Approximate values from a learned model for possibly hypothetical materials.

Calculations on rhombohedral Y$_8$P$_3$S$_4$ (R$\bar{3}$m) with ML-r2SCAN yield an enthalpy of formation of -2.0 eV atom⁻¹.

With ML-r2SCAN, we obtain for tetragonal MgGa$_{12}$Bi$_3$ (P4/mmm) an enthalpy of formation of 0.1 eV atom⁻¹.

Calculations on trigonal Sr$_3$In$_2$WO$_9$ (P$\bar{3}$m1) with ML-r2SCAN yield an enthalpy of formation of -2.6 eV atom⁻¹.

With ML-r2SCAN, we obtain for tetragonal MgPd$_2$In$_2$ (P4/mbm) an enthalpy of formation of -0.5 eV atom⁻¹.

With ML-r2SCAN+rVV10, we obtain for triclinic C$_2$H$_9$AsN$_4$O$_4$S (P$\bar{1}$) an enthalpy of formation of -0.6 eV atom⁻¹.

Calculations on rhombohedral Sr$_2$GdCu$_2$InO$_8$ (R3) with ML-r2SCAN+U yield an enthalpy of formation of -2.1 eV atom⁻¹.

Calculations on tetragonal Zr$_2$PON (P4/nmm) with ML-r2SCAN+rVV10 yield an enthalpy of formation of -2.3 eV atom⁻¹.

With ML-r2SCAN, we obtain for Pd12Cu3Sc (P4/mmm) an enthalpy of formation of -0.3 eV atom⁻¹.

With ML-r2SCAN+rVV10, we obtain for tetragonal Ti$_8$BeAgN$_4$ (I$\bar{4}$) an enthalpy of formation of -1.2 eV atom⁻¹.

Calculations on monoclinic C$_9$H$_{16}$Ta$_2$O$_6$ (Cc) with ML-r2SCAN+rVV10 yield an enthalpy of formation of -0.7 eV atom⁻¹.

With ML-r2SCAN, we obtain for rhombohedral Cs$_6$OF$_4$ (R$\bar{3}$c) an enthalpy of formation of -2.4 eV atom⁻¹.

With ML-r2SCAN+U, we obtain for Lu2SnFeO5 (P-6m2) an enthalpy of formation of -2.7 eV atom⁻¹.

With ML-r2SCAN+rVV10, we obtain for monoclinic ZrSbSe$_4$ (C2/m) an enthalpy of formation of -0.9 eV atom⁻¹.

With ML-PBEsol, we obtain for orthorhombic Sc$_5$Sb$_4$Te$_4$S$_6$ (P2$_1$2$_1$2) an enthalpy of formation of -1.2 eV atom⁻¹.

With ML-r2SCAN, we obtain for orthorhombic Zr$_2$TaV$_4$Au$_2$C$_5$ (Pmm2) an enthalpy of formation of -0.6 eV atom⁻¹.

Calculations on HfLi2O5Ru (Cmmm) with ML-r2SCAN yield an enthalpy of formation of -2.3 eV atom⁻¹.